Crystal, Symmetry, Case, Theory, Result
La10Se2S3O10, P-3m1, at a temperature of 300 K, ML-r2SCAN, κ_lat without phonon-isotope scattering 4 W/(m K)
RbVO2(IO3)2, P-1, at a temperature of 300 K, ML-r2SCAN, κ_lat without phonon-isotope scattering 1.0 W/(m K)
BeGeN2, Pna21, -, ML-r²SCAN+rVV10, "Tr(κL)/3 of the isotopically pure material at room temperature (BTE, r2SCAN functional) 83 W/(m K)"
C6H14N4O6Zn, P-1, temperature: 300, ML-r²SCAN+rVV10, "Tr(κL)/3 of the isotopically pure material at room temperature (BTE, r2SCAN functional) 1.4 W/(m K)"
PbPdS2, Cmcm, at a temperature of 300 K, ML-r²SCAN+rVV10, κ_lat without phonon-isotope scattering 1.8 W/(m K)
Fe3AsP7, P21/m, temperature: 300, ML-r2SCAN, "Tr(κL)/3 of the isotopically pure material at room temperature (BTE, r2SCAN functional) 26 W/(m K)"
AgZn2InSe4, I-42m, temperature: 300, ML-r²SCAN+rVV10, "Tr(κL)/3 of the isotopically pure material at room temperature (BTE, r2SCAN functional) 2.5 W/(m K)"
HgZn3Se4, P-4m2, at a temperature of 300 K, ML-r²SCAN+rVV10, κ_lat without phonon-isotope scattering 2.4 W/(m K)
LaTmZnSe4, Pnma, at a temperature of 300 K, ML-r2SCAN, κ_lat without phonon-isotope scattering 1.9 W/(m K)
K2ZnGeTe4, I-42m, -, ML-r2SCAN, "Tr(κL)/3 of the isotopically pure material at room temperature (BTE, r2SCAN functional) 1.2 W/(m K)"
BaMg5O6, C2/m, at a temperature of 300 K, ML-r2SCAN, κ_lat without phonon-isotope scattering 2.6 W/(m K)
ZnNiScO4, C2/c, at a temperature of 300 K, ML-r²SCAN+U, κ_lat without phonon-isotope scattering 17 W/(m K)
Sr2C2S, R-3m, temperature: 300, ML-r²SCAN+rVV10, "Tr(κL)/3 of the isotopically pure material at room temperature (BTE, r2SCAN functional) 6 W/(m K)"
Sr4SiTeSe, Pnma, at 300 K, ML-r²SCAN+rVV10, κ_lat without phonon-isotope scattering 1.4 W/(m K)
Y2SrS4, Fd-3m, at a temperature of 300 K, ML-r2SCAN, κ_lat without phonon-isotope scattering 5 W/(m K)
Na7BiO6, R3, at 300 K, ML-r2SCAN, κ_lat without phonon-isotope scattering 2.2 W/(m K)
AlPS4, Cmcm, at a temperature of 300 K, ML-r2SCAN, κ_lat without phonon-isotope scattering 7 W/(m K)
Li2Cu4S3, C2/m, -, ML-r2SCAN, "Tr(κL)/3 of the isotopically pure material at room temperature (BTE, r2SCAN functional) 1.2 W/(m K)"
Sr6ThO8, Fm-3m, temperature: 300, ML-r2SCAN, "Tr(κL)/3 of the isotopically pure material at room temperature (BTE, r2SCAN functional) 4 W/(m K)"
MgSnAs2, I-42d, at a temperature of 300 K, ML-r²SCAN+rVV10, κ_lat without phonon-isotope scattering 14 W/(m K)
NdOF, R-3m, at 300 K, ML-r2SCAN, κ_lat without phonon-isotope scattering 8 W/(m K)
TlInBrCl, R3m, at a temperature of 300 K, ML-r²SCAN+rVV10, κ_lat without phonon-isotope scattering 0.5 W/(m K)
Bi2MgRuO6, R3, at 300 K, ML-r2SCAN, κ_lat without phonon-isotope scattering 3.0 W/(m K)
Hg2ZrO4, C2/c, at 300 K, ML-r²SCAN+rVV10, κ_lat without phonon-isotope scattering 4 W/(m K)
Dy3O2Br5, Pnma, at a temperature of 300 K, ML-r2SCAN, κ_lat without phonon-isotope scattering 1.1 W/(m K)
Pr3RhO6, R-3, -, ML-r2SCAN, "Tr(κL)/3 of the isotopically pure material at room temperature (BTE, r2SCAN functional) 8 W/(m K)"
CdLu4O7, C2/c, -, ML-r2SCAN, "Tr(κL)/3 of the isotopically pure material at room temperature (BTE, r2SCAN functional) 4 W/(m K)"
GaAsSi2Te6, R3, temperature: 300, ML-r²SCAN+rVV10, "Tr(κL)/3 of the isotopically pure material at room temperature (BTE, r2SCAN functional) 1.5 W/(m K)"
Ba2AgP, R3m, at a temperature of 300 K, ML-r2SCAN, κ_lat without phonon-isotope scattering 1.2 W/(m K)
KMn4GaSe2, P4/mmm, at a temperature of 300 K, ML-r²SCAN+rVV10, κ_lat without phonon-isotope scattering 2.5 W/(m K)
Ba2As2WO9, P-1, at a temperature of 300 K, ML-r2SCAN, κ_lat without phonon-isotope scattering 1.2 W/(m K)
KInSbH, R3m, at a temperature of 300 K, ML-r2SCAN, κ_lat without phonon-isotope scattering 3.1 W/(m K)